Estimates for ideal, clean interfaces

{"compound": "hexagonal C(0001)/monoclinic CaGa4O7(20-1)", "method": "ML-estimated r²SCAN+rVV10", "remark": "this method failed a lab check: work of separation", "work of separation W_sep [J/m²]": 0.26}
{"compound": "hexagonal BaNiO3(10-10)/rock-salt LiF(100)", "method": "ML-estimated r²SCAN+rVV10", "work of separation W_sep [J/m²]": 0.44}
{"compound": "Ba(110)/CuAl2-type W2B(101)", "method": "ML-estimated r²SCAN+rVV10", "remark": "this method has passed no lab check, and failed one on pairs that react", "work of separation W_sep [J/m²]": 2.21}
{"compound": "perovskite KMgH3(100)/orthorhombic Sr2Ta2O7(010)", "method": "ML-estimated r²SCAN+rVV10", "work of separation W_sep [J/m²]": 0.41}